BaSm2Te4 (barium samarium telluride) (Pnma, orthorhombic), at 300 K / ML-DFT-r2SCAN / isotopically pure lattice thermal conductivity 1.30 W/(m K)
Li6CoTaSe8 (lithium cobalt tantalum selenide) (F-43m, cubic), at 300 K / ML-DFT-r2SCAN / isotopically pure lattice thermal conductivity 1.56 W/(m K)
ZnCd2S3 (zinc cadmium sulfide) (Cmc21, orthorhombic), at 300 K / ML-r2SCAN+rVV10 / isotopically pure lattice thermal conductivity 8.1 W/(m K)
BaCaAs4W2S6 (P1, triclinic), at 300 K / ML-r2SCAN+rVV10 / isotopically pure lattice thermal conductivity 0.93 W/(m K)
Mg3CaO4 (magnesium calcium oxide) (R-3m, rhombohedral), at 300 K / ML-DFT-r2SCAN / isotopically pure lattice thermal conductivity 15.0 W/(m K)
CsCuGeS3 (P4cc, tetragonal), temperature: 300 / ML-DFT-r2SCAN / mean lattice thermal conductivity with one isotope of each element at 300 K by the Boltzmann equation in r2SCAN 0.66 W/(m K)
Se2S (C2, monoclinic) / ML-DFT-r2SCAN / mean lattice thermal conductivity with one isotope of each element at 300 K by the Boltzmann equation in r2SCAN 1.62 W/(m K)
Ba4BeZnCu2O8 (P1, triclinic), at 300 K / ML-DFT-r2SCAN / isotopically pure lattice thermal conductivity 2.42 W/(m K)
NaInSiSe4 (I-4) / ML-r2SCAN+rVV10 / mean lattice thermal conductivity with one isotope of each element at 300 K by the Boltzmann equation in r2SCAN 1.05 W/(m K)
Fe12Sb2O21 (P2/c, monoclinic), at 300 K / ML-r2SCAN+U / isotopically pure lattice thermal conductivity 4.4 W/(m K)
KGeAl (P63mc, hexagonal) / ML-r2SCAN+rVV10 / mean lattice thermal conductivity with one isotope of each element at 300 K by the Boltzmann equation in r2SCAN 5.8 W/(m K)
K15Rb5Li4Cu6P10 (P31c, trigonal), at 300 K / ML-r2SCAN+rVV10 / isotopically pure lattice thermal conductivity 0.72 W/(m K)
La6WO12 (R-3), at 300 K / ML-DFT-r2SCAN / isotopically pure lattice thermal conductivity 3.6 W/(m K)
NaCuGa2S4 (sodium copper gallium sulfide) (I-4, tetragonal) / ML-DFT-r2SCAN / mean lattice thermal conductivity with one isotope of each element at 300 K by the Boltzmann equation in r2SCAN 2.92 W/(m K)
TlHSeO4 (P1, triclinic), temperature: 300 / ML-r2SCAN+rVV10 / mean lattice thermal conductivity with one isotope of each element at 300 K by the Boltzmann equation in r2SCAN 0.64 W/(m K)
Li8TiW6N12 (lithium titanium tungsten nitride) (C2/m, monoclinic), temperature: 300 / ML-DFT-r2SCAN / mean lattice thermal conductivity with one isotope of each element at 300 K by the Boltzmann equation in r2SCAN 35 W/(m K)
Sr3TiO5 (strontium titanium oxide) (P4/ncc, tetragonal) / ML-DFT-r2SCAN / mean lattice thermal conductivity with one isotope of each element at 300 K by the Boltzmann equation in r2SCAN 1.89 W/(m K)
sodium lanthanum sulfide (NaLaS2) (C2/m, monoclinic) / ML-DFT-r2SCAN / mean lattice thermal conductivity with one isotope of each element at 300 K by the Boltzmann equation in r2SCAN 2.46 W/(m K)
Ca14MgGa9GeP7N32 (P1, triclinic) / ML-DFT-r2SCAN / mean lattice thermal conductivity with one isotope of each element at 300 K by the Boltzmann equation in r2SCAN 4.5 W/(m K)
Cs2Gd2Se3S (P3m1), at 300 K / ML-DFT-r2SCAN / isotopically pure lattice thermal conductivity 2.39 W/(m K)
NaNbW2Ge6N12 (P-62m), temperature: 300 / ML-DFT-r2SCAN / mean lattice thermal conductivity with one isotope of each element at 300 K by the Boltzmann equation in r2SCAN 68 W/(m K)
(H3O)Na3(UO2)2(SeO3)4·H2O (P-1, triclinic), at 300 K / ML-DFT-r2SCAN / isotopically pure lattice thermal conductivity 1.09 W/(m K)
yttrium selenite (Y2(SeO3)3) (P-1, triclinic), temperature: 300 / ML-DFT-r2SCAN / mean lattice thermal conductivity with one isotope of each element at 300 K by the Boltzmann equation in r2SCAN 1.40 W/(m K)
Zn2GeO5 (Imm2, orthorhombic), at 300 K / ML-DFT-r2SCAN / isotopically pure lattice thermal conductivity 4.8 W/(m K)